| crystal | space group | case | functional | remark | result |
|---|---|---|---|---|---|
| CaAuInAl | Cmc2₁, orthorhombic | - | ML-DFT (r2SCAN) | - | estimated band gap 0.00 eV |
| Ag2CdSnS4 | I-42m | F on S's site | ML-hybrid DFT (HSE06) | further charges may be stable | transition level above valence band (0/-1) 1.16 eV |
| α-Cr | - | strontium dissolved at low concentration | ML-DFT (r2SCAN) | - | heat of solution from its element 5.48 eV |
| Fe₄TeSe₂S | I4̄2m, tetragonal | V(Te), at the allowed chemical potentials that minimize its formation energy | ML-r2SCAN+rVV10 with HSE06 band edges | further charges may be stable | formation energy with Fermi level in mid gap 2.53 eV |
| KNbO3/BiAl0.5Sc0.5O3 on SrTiO3(001) | - | - | an ML model of a dielectric-dependent hybrid + spin-orbit coupling | this method failed a lab check | hole barrier from the first layer into the second -0.71 eV |
| Ni12Zn2Au7 | P-6 | - | ML-DFT (PBEsol) | - | estimated band gap 0.00 eV |
| SrTe2 | C2/c | neutral Sr vacancy, Sr-rich | ML-r2SCAN+rVV10 | - | formation energy 5.53 eV |
| MnNi5Ge3 | P63/mcm | (11-20) surface | ML-DFT (r2SCAN) | - | work function 4.70 eV |